Source of all values: a machine-learned model estimating the named method's output, not calculations or measurements. Some random noise has been added.

Estimated r2SCAN predicts the relaxed separation work for the Pd(111)/wolframite-type ZnWO4(010) junction incorporating Cl at 5.1 atoms per nm² (remark: not checked against measurements) to be about 0.12 J/m².
We consider the interface between TiN(001) and La-ended La2SiO5(010) (X1 oxyorthosilicate structure) containing C impurities at 8.9e14 cm⁻² (remark: this method failed a lab check: a work of adhesion's change between two substrates), for which the estimated r2SCAN+rVV10 interfacial work of separation is about 0.9 J/m².
Going by estimated r2SCAN+rVV10, the relaxed adhesion energy (work per area to split the interface, minimized over which surface keeps the impurity) for the Sb(0001)/NiGe(011) (MnP structure) interface after the addition of a sheet density of 1.2e15 H atoms per cm² (remark: this method has passed no lab check, and failed one on pairs that react) should be about 0.3 J/m².
Next is Al3Sc(111) deposited over a sheet density of 6.3e14 S atoms per cm² on Sn-ended 211 MAX-type Zr2SnC(0001) (remark: this method has passed no lab check, and failed one on pairs that react), where estimated r2SCAN+rVV10 puts the relaxed separation energy per unit area at 0.48 J/m².
According to estimated r2SCAN+rVV10, the work of adhesion (energy per area to part the interface into relaxed surfaces, leaving the impurity where the energy is lower) for Ga(010) on TiO2(110) (rutile structure) with F at 10.5 atoms per nm² where the two meet (remark: this method failed a lab check: a work of adhesion's change between two substrates) equals about 1.58 J/m².
If estimated r2SCAN+rVV10 is used for CuZn(110)/CoSi(110) (FeSi structure) with S at a coverage of 0.56 ML between film and substrate (remark: this method has passed no lab check, and failed one on pairs that react), the resulting interfacial work of separation (both surfaces relaxed, impurity retained by the one that binds it more strongly) is 1.28 J/m².
In estimated r2SCAN, the work of separation (relaxed, with the impurity staying on whichever surface gives the lower energy) associated with an overlayer of Pt(111) on Pt-ended PtCoO2(0001) (delafossite structure) with N at a dose of 6.3e14 cm^-2 at the buried interface (remark: not checked against measurements) is about 2.3 J/m2.
For the interfacial work of separation (both surfaces relaxed, impurity retained by the one that binds it more strongly) of the Ti(0001)/ZnF2(100) (rutile structure) interface after the addition of 1.4e15 atoms/cm² of B (remark: this method has passed no lab check, and failed one on pairs that react), estimated r2SCAN+rVV10 yields 1.1 J/m2.
For reference, the estimated r2SCAN work of adhesion (energy per area to part the interface into relaxed surfaces, leaving the impurity where the energy is lower) for Cd(0001) bonded to polar orthorhombic hafnia-type HfO2(110) with 10.3 F atoms per square nanometre in between (remark: not checked against measurements) is 1.83 J/m².
The estimated r2SCAN relaxed separation energy per unit area for a film of Sb(0001) on ruthenium diboride-type RuB2(110) with Mg at an areal density of 6.1 nm^-2 at the interface (remark: not checked against measurements) is about 0.75 J/m².
Within estimated r2SCAN, the relaxed separation work for Ca(111)/FeB-type TiSi(210) with Cl at 5.5 atoms per nm² between film and substrate (remark: not checked against measurements) comes to 1.27 J/m2.
In estimated r2SCAN+rVV10, the impurity-modified work of separation associated with an interface holding 9.4e14 H atoms per square centimetre between Cr(110) and Ta-ended TaN(0001) (tungsten carbide structure) (remark: this method has passed no lab check, and failed one on pairs that react) is about 3.44 J/m2.
For a film of Nb(110) on polar orthorhombic hafnia-type HfO2(210) with 12.3 O atoms per square nanometre at the interface (remark: this method failed a lab check: a work of adhesion's change between two substrates), we find the estimated r2SCAN+rVV10 interfacial work of separation (both surfaces relaxed, impurity retained by the one that binds it more strongly) to be 1.5 J/m².
We consider LaScO3(001) (orthorhombic perovskite structure) covered first with 6.4 atoms of Mn per square nanometre and then with Ag(111) (remark: not checked against measurements), for which the estimated r2SCAN relaxed work of adhesion is 1.3 J/m².
Applied to an interface holding Cr at a coverage of 0.22 ML between Au(111) and Ti-ended Ti2SC(0001) (211 MAX structure) (remark: this method has passed no lab check, and failed one on pairs that react), estimated r2SCAN+rVV10 gives the work of separation after relaxation as 3.8 J/m².
